Estimated by a model fitted to DFT

formula; symmetry; case; theory; migration barrier [eV]
ZrO2; P42/nmc; N migration by the interstitial mechanism, tetragonal, charge +1; ML-hybrid DFT (HSE06); 1.57
calcium difluoride; Fm-3m; Pt interstitial migration, fluorite-type, charge state 0; ML-estimated hybrid DFT (HSE06); 1.02
strontium titanium oxide; I4/mcm; Nb interstitial migration, tetragonal, charge state +5; estimated hybrid DFT (HSE06); 3.14
aluminium arsenide; -; P interstitial migration, charge state -1; estimated DFT (r2SCAN); 0.89
cadmium(II) telluride; -; Va_Te-mediated Se_Te diffusion, charge state 0; ML-DFT (r2SCAN); 1.64
lithium metatantalate; R3c; S interstitial migration, rhombohedral, charge state +2; surrogate hybrid DFT (HSE06); 1.36
tungsten(IV) sulfide; P6_3/mmc; As interstitial migration, bulk 2H, charge state +3; estimated hybrid DFT (HSE06); 1.37
carborundum; F-43m; vacancy-mediated vanadium diffusion on the C sublattice, 3C, charge state +2; estimated DFT (r2SCAN); 5.99
HfO2; P21/c; vanadium migration by the interstitial mechanism, monoclinic, charge +5; ML-predicted DFT (r2SCAN); 2.15
magnesium monoxide; -; Va_O-mediated P_O diffusion, charge state -1; ML-estimated DFT (r2SCAN); 4.93
gallium monophosphide; -; vanadium interstitial migration, charge state 0; estimated hybrid DFT (HSE06); 1.18
tin(II) oxide; P4/nmm; Sc interstitial migration, tetragonal, charge state +1; ML-hybrid DFT (HSE06); 0.78
ZnSe; F-43m; Cr migration by the interstitial mechanism, zinc-blende, charge 0; ML-estimated hybrid DFT (HSE06); 0.68
boron monoarsenide; F-43m; Hf interstitial migration, zinc-blende, charge state +2; surrogate DFT (r2SCAN); 2.46
titanium(IV) oxide; I4_1/amd; Cl interstitial migration, anatase, charge state +3; ML-predicted hybrid DFT (HSE06); 1.39
yttrium(III) fluoride; Pnma; Zr interstitial migration, orthorhombic, charge state +4; surrogate DFT (r2SCAN); 2.41